Properties predicted by machine learning for real and hypothetical materials:

Crystal, Functional, Remark, Result
Y2SiO5(10-1)/SrBr2(001) heterostructure, ML-r2SCAN+rVV10 with HSE06 band edges, -, valence band offset E_v(Y2SiO5) − E_v(SrBr2) -0.87 eV
In0.75Ga0.25As0.75Sb0.25/InP grown on InAs0.9375Sb0.0625(110), ML-HSE06 + SOC, this method failed a lab check, valence band offset E_v(In0.75Ga0.25As0.75Sb0.25) − E_v(InP) 0.50 eV